Surrogate-model predictions

[ML-r2SCAN+rVV10] Cmcm LaRh(111) on Pm-3m RbAu(110) (remark: this method failed a lab check: work of separation): ideal work of separation = 1.01 J/m2
[ML-r2SCAN+rVV10] Fm-3m Ir(110) on Cmcm BaPd(010): ideal work of separation = 2.41 J/m2
[ML-r2SCAN+rVV10] Ce(001) on Sc2O3(110) (bixbyite structure) (remark: this method failed a lab check: a work of adhesion's change between two substrates): ideal work of separation = 1.41 J/m2
[ML-r2SCAN+rVV10] cubic ScAs(100)/tetragonal ZrSiSe(001) stack: ideal work of separation = 0.37 J/m2